Surrogate-model predictions

crystal, method, work of separation [J/m2]
orthorhombic NaAlF4(010)/trigonal Ac2O3(0001) interface, surrogate r2SCAN+rVV10, 0.8